Compound; Theory; Remark; Effective metal work function [eV]
amorphous ZrO2 covered by Cu3Au; ML-r2SCAN; "a learned potential made the glass; this method failed a lab check"; 4.25
amorphous Al2O3 covered by Bi3Nb; ML-r2SCAN; "a learned potential made the glass; this method failed a lab check"; 4.39
amorphous SiO2 covered by BeZn; ML-r2SCAN; "a learned potential made the glass; this method failed a lab check"; 3.92
amorphous Al2O3 covered by Ti3Fe; ML-r2SCAN; "a learned potential made the glass; this method failed a lab check"; 3.67
amorphous Al2O3 covered by Be3Tl, with 4.5 O/nm² at the interface; ML-r2SCAN; "a learned potential made the glass; this method failed a lab check"; 3.75
Ir3Sc on amorphous SiO2; ML-r2SCAN; "a learned potential made the glass; this method failed a lab check"; 4.05
Zr3Ni on amorphous Al2O3; ML-r2SCAN; "a learned potential made the glass; this method failed a lab check"; 3.68
amorphous ZrO2 covered by crystalline V3NbN4, with 2 O/nm² at the interface; ML-r2SCAN; "a learned potential made the glass; this method failed a lab check"; 4.29
amorphous ZrO2 covered by NiW; ML-r2SCAN; "a learned potential made the glass; this method failed a lab check"; 4.20
Ta3Al on amorphous Al2O3; ML-r2SCAN; "a learned potential made the glass; this method failed a lab check"; 3.80
amorphous HfO2 covered by crystalline Mo3TaC4, with 2 O/nm² at the interface; ML-r2SCAN; "a learned potential made the glass; this method failed a lab check"; 4.40
amorphous SiO2 covered by Ag3La; ML-r2SCAN; "a learned potential made the glass; this method failed a lab check"; 3.34